Crystal	Symmetry	Case	Method	Remark	Result
AlSb/Al0.5625Ga0.4375As0.125Sb0.875 on In0.125Al0.875Sb(001)	-	-	ML-HSE06+SOC	this method failed a lab check	electron barrier from the first layer into the second -0.22 eV
Ag₁₄Zn₂Te₉	P-1, #2	-	ML-HSE06	-	predicted band gap 0.55 eV
Y₉Zn₂Ga₄	Pmmm, #47	-	ML-r2SCAN	-	plasma frequency 1.65 eV
amorphous As59La41 oxide	-	-	ML-r2SCAN	a learned potential made the glass	formation energy -2.62 eV/atom
H₃OF₁₁	P2₁, #4	-	ML-HSE06	-	predicted band gap 4.91 eV
GeAsS	P-1, #2	-	ML-r2SCAN+rVV10	-	hole mass 0.77 m_e
Mg₃Mn₂Rh₅O₂₀	P2/c, #13	interstitial Mg (Mgᵢ) diffusion, ion charge: 2, path: the easiest	ML-r2SCAN on a learned potential's paths	-	migration barrier 1.00 eV
CaYTh₂Mn₃	C2/m, #12	-	ML-r2SCAN	-	bulk modulus 39.8 GPa
amorphous SiO2/HfO2 with an oxide layer of 75% Ga and 25% La	-	-	ML-r2SCAN	a learned potential made the glass; this method failed a lab check; the HfO2 is largely crystalline	threshold shift -0.154 V
I4/mmm K2HgO2(001) on Imma MgB7(001)	-	-	ML-r2SCAN+rVV10	this method failed a lab check	work of separation 1.77 J/m²
LiScPt2	Fm-3m	-	ML-r2SCAN	-	shear modulus 39.0 GPa
SrBa₂Te₃	Immm, #71	-	ML-HSE06	-	electronic permittivity 5.28
VIr/ZnSe(001) interface	-	-	ML-r2SCAN with HSE06 band edges	this method failed a lab check	electron barrier 1.30 eV
Ir₅Ga₆	Immm, #71	-	ML-r2SCAN	-	predicted band gap 0.00 eV
Sr(ClO₄)₂	Fddd, #70	-	ML-r2SCAN+rVV10	-	formation energy -0.75 eV per atom
glassy Ge₀.₉₄Y₀.₀₆O₁.₉₇	-	-	ML-HSE06	a learned potential made the glass	predicted gap with tail states 4.75 eV
In₀.₆₂₅Ga₀.₃₇₅As/Hg₀.₀₆₂₅Zn₀.₃₇₅Mg₀.₅₆₂₅Se₀.₈₁₂₅Te₀.₁₈₇₅ heterojunction, (110) orientation, at the in-plane lattice constant of InP	-	-	ML-HSE06+SOC	this method failed a lab check	hole barrier from the first layer into the second 1.02 eV
glassy Si₀.₅₃B₀.₂₈P₀.₁₉O₁.₉₅₅	-	-	ML-r2SCAN with HSE06's shift	a learned potential made the glass; this method failed a lab check	predicted Tauc gap 7.90 eV
Th₂Zr₂N₃	C2/m, #12	(131) face	an ML model of the study of adsorption in HSE06+D4 (starting from r2SCAN's structures)	-	adsorption energy of O by HSE06+D4 -3.15 eV
Rb2Ti2O5	C2/m	-	ML-r2SCAN+U	-	shear modulus 27.9 GPa
CaAc2H8	Immm	(101) surface	ML-r2SCAN	-	surface energy 0.59 J/m²
Eu₂CoO₅	Pnma, #62	-	ML-r2SCAN+U	-	plasma frequency 0.70 eV
Al₂S₃	Cc, #9	(100) face, from the bulk band edges	ML-HSE06	-	ionization energy 7.00 eV
Zr₃W	Fm-3m, #225	zirconium–tungsten anti-site defect pair, charge: 0	ML-r2SCAN	-	energy to exchange two nearby atoms -0.11 eV